{"compound": "Cs1 F2 H1 O6 S2", "space_group": "C2/c, #15", "system": "at 300 K", "method": "ML-r²SCAN", "isotopically pure lattice thermal conductivity [W/(m K)]": 0.68}
{"compound": "MgBeS2", "space_group": "P-4m2", "method": "ML-r²SCAN", "mean lattice thermal conductivity with one isotope of each element at 300 K by the Boltzmann equation in r2SCAN [W/(m K)]": 33}
{"compound": "Li2 Rb1 S4 Sb1", "space_group": "I-42m, #121", "method": "ML-r2SCAN+rVV10", "mean lattice thermal conductivity with one isotope of each element at 300 K by the Boltzmann equation in r2SCAN [W/(m K)]": 1.82}
{"compound": "As1 O13 Pb4 Sb1 Sn2", "space_group": "C2, #5", "system": "temperature: 300", "method": "ML-r²SCAN", "mean lattice thermal conductivity with one isotope of each element at 300 K by the Boltzmann equation in r2SCAN [W/(m K)]": 1.03}
{"compound": "Li4Sr3P4", "space_group": "F-43m", "method": "ML-r²SCAN", "mean lattice thermal conductivity with one isotope of each element at 300 K by the Boltzmann equation in r2SCAN [W/(m K)]": 2.36}
{"compound": "Hf1 Li2 O4 Sr1", "space_group": "I-42m, #121", "system": "at 300 K", "method": "ML-r²SCAN", "isotopically pure lattice thermal conductivity [W/(m K)]": 4.4}
{"compound": "B6 Ba6 Ca1 Hg2 O18", "space_group": "Pnma, #62", "system": "at 300 K", "method": "ML-r²SCAN", "isotopically pure lattice thermal conductivity [W/(m K)]": 1.00}
{"compound": "Mg1 Ni1 O4 Zr1", "space_group": "Imma, #74", "system": "at 300 K", "method": "ML-r2SCAN+U", "isotopically pure lattice thermal conductivity [W/(m K)]": 15.1}
{"compound": "Sr5As2OSe", "space_group": "Cmc21", "system": "at 300 K", "method": "ML-r²SCAN", "isotopically pure lattice thermal conductivity [W/(m K)]": 1.15}
{"compound": "Ag1 Ge4 Rb3", "space_group": "Pmmn, #59", "system": "at 300 K", "method": "ML-r²SCAN", "isotopically pure lattice thermal conductivity [W/(m K)]": 0.52}
{"compound": "ordered Sn0.75Si0.25S2", "space_group": "C2/m, #12", "system": "at 300 K", "method": "ML-r2SCAN+rVV10", "isotopically pure lattice thermal conductivity [W/(m K)]": 7.7}
{"compound": "Bi1 Li1 S2", "space_group": "P3m1, #156", "system": "at 300 K", "method": "ML-r2SCAN+rVV10", "isotopically pure lattice thermal conductivity [W/(m K)]": 2.88}
{"compound": "Al2 Se2 Te1", "space_group": "R-3m, #166", "system": "at 300 K", "method": "ML-r2SCAN+rVV10", "isotopically pure lattice thermal conductivity [W/(m K)]": 4.1}
{"compound": "Ba4SbPO", "space_group": "I4mm", "system": "at 300 K", "method": "ML-r²SCAN", "isotopically pure lattice thermal conductivity [W/(m K)]": 0.95}
{"compound": "O11 Pb3 Si3 Sr2", "space_group": "P-6m2, #187", "system": "at 300 K", "method": "ML-r²SCAN", "isotopically pure lattice thermal conductivity [W/(m K)]": 0.99}
{"compound": "Ba3 O5 S1 Sc2", "space_group": "P4/mmm, #123", "system": "at 300 K", "method": "ML-r²SCAN", "isotopically pure lattice thermal conductivity [W/(m K)]": 3.4}